Surrogate-model predictions

surrogate r²SCAN+rVV10 run on hexagonal Mg(0001)/cubic AlSb(111)A (remark: this method failed a lab check: work of separation) finished: work of separation per unit area = 0.8 J m⁻²
surrogate r²SCAN+rVV10 run on rock-salt KH(100)/cubic NaBr(110) finished: work of separation per unit area = 0.3 J m⁻²
surrogate r²SCAN+rVV10 run on I4/mcm Mo2B(211) on P4/mmm TiAlN2(110) [rock salt (100)] finished: work of separation per unit area = 2.5 J m⁻²
surrogate r²SCAN+rVV10 run on orthorhombic CrB(010)/pyrite-type PtAs2(100) (remark: this method failed a lab check: work of separation) finished: work of separation per unit area = 3 J m⁻²
surrogate r²SCAN+rVV10 run on cubic CoSi2(111)/rhombohedral CdCl2(0001) (remark: this method failed a lab check: work of separation) finished: work of separation per unit area = 0.3 J m⁻²
surrogate r²SCAN+rVV10 run on P21/m TaSe3(10-1) on Fd-3m Ti2C(111) finished: work of separation per unit area = 3 J m⁻²
surrogate r²SCAN+rVV10 run on hexagonal LaCu2(10-10)/cubic AlSb(111)B (remark: this method failed a lab check: work of separation) finished: work of separation per unit area = 2 J m⁻²
surrogate r²SCAN+rVV10 run on bcc V(100)/eulytite-type Bi4Ge3O12(100) (remark: this method failed a lab check: work of separation) finished: work of separation per unit area = 3.1 J m⁻²
surrogate r²SCAN+rVV10 run on tetragonal MgF2(100)/rhombohedral TlSbTe2(0001) finished: work of separation per unit area = 0.2 J m⁻²
surrogate r²SCAN+rVV10 run on fcc Cu(110)/InSe(0001) (P-6m2) (remark: this method failed a lab check: work of separation) finished: work of separation per unit area = 0.9 J m⁻²
surrogate r²SCAN+rVV10 run on tetragonal Pt3Ge(101)/tetragonal TiH2(101) finished: work of separation per unit area = 3 J m⁻²
surrogate r²SCAN+rVV10 run on rhombohedral LiPb(10-11)/rhombohedral Al2O3(01-12) (remark: this method failed a lab check: work of separation) finished: work of separation per unit area = 1.6 J m⁻²
surrogate r²SCAN+rVV10 run on orthorhombic Pd3B(001)/orthorhombic Sr2Nb2O7(010) (remark: this method failed a lab check: work of separation) finished: work of separation per unit area = 0.9 J m⁻²
surrogate r²SCAN+rVV10 run on cubic InP(100)/orthorhombic BaZnOS(010) finished: work of separation per unit area = 0.5 J m⁻²
surrogate r²SCAN+rVV10 run on CuZn(110)/Y-terminated YB2(11−21) (remark: this method has passed no lab check, and failed one on pairs that react) finished: interface separation energy = 2.1 J m⁻²
surrogate r²SCAN+rVV10 run on cubic Cu3TaS4(110)/tetragonal Si3Ge(112) [diamond structure (110)] finished: work of separation per unit area = 1.2 J m⁻²
surrogate r²SCAN+rVV10 run on cubic Ir(100)/zircon-type NbBO4(110) (remark: this method failed a lab check: work of separation) finished: work of separation per unit area = 1.6 J m⁻²
surrogate r²SCAN+rVV10 run on hexagonal WC(10-10)/cubic LaRh2(111) finished: work of separation per unit area = 3.7 J m⁻²
surrogate r²SCAN+rVV10 run on cubic TmMg(110)/trigonal Ti2O(01-11) finished: work of separation per unit area = 2.5 J m⁻²
surrogate r²SCAN+rVV10 run on orthorhombic Ag2O3(010)/NaCl-type NaH(100) finished: work of separation per unit area = 2.6 J m⁻²
surrogate r²SCAN+rVV10 run on C2/m TaSb2(10-1) on Fm-3m Co(110) finished: work of separation per unit area = 2.7 J m⁻²
surrogate r²SCAN+rVV10 run on R32 Ni3Se2(11-20) on Pm-3m SrHg(100) finished: work of separation per unit area = 2.3 J m⁻²
surrogate r²SCAN+rVV10 run on Ru(0001)/BaO(110) (remark: this method failed a lab check: a work of adhesion's change between two substrates) finished: interface separation energy = 1.2 J m⁻²
surrogate r²SCAN+rVV10 run on α-Al(100)/orthorhombic RbO(013) (remark: this method failed a lab check: work of separation) finished: work of separation per unit area = 0.3 J m⁻²
surrogate r²SCAN+rVV10 run on rock-salt InTe(100)/hexagonal TiSe(10-10) finished: work of separation per unit area = 0.8 J m⁻²
surrogate r²SCAN+rVV10 run on hexagonal ZrB2(10-11)/hexagonal Nb5N6(0001) finished: work of separation per unit area = 2.7 J m⁻²
surrogate r²SCAN+rVV10 run on rhombohedral RbLuS2(0001)/orthorhombic PbBr2(001) finished: work of separation per unit area = 0.2 J m⁻²
surrogate r²SCAN+rVV10 run on P63/mcm Hf5Ge3(0001) on R-3m Bi2Se3(0001) (remark: this method failed a lab check: work of separation) finished: work of separation per unit area = 2.6 J m⁻²
surrogate r²SCAN+rVV10 run on Pnma SrRuO3(100) on Fm-3m Rb2Se(110) (remark: this method failed a lab check: work of separation) finished: work of separation per unit area = 1.1 J m⁻²
surrogate r²SCAN+rVV10 run on pyrochlore La2Sn2O7(100)/cubic SrTe(100) finished: work of separation per unit area = 1.3 J m⁻²
surrogate r²SCAN+rVV10 run on Fm-3m NaCl(100) on Fm-3m Rb2O(111) finished: work of separation per unit area = 0.2 J m⁻²
surrogate r²SCAN+rVV10 run on I4/mmm Ba2SnO4(001) on I-4 Cu2ZnGeTe4(001) finished: work of separation per unit area = 0.9 J m⁻²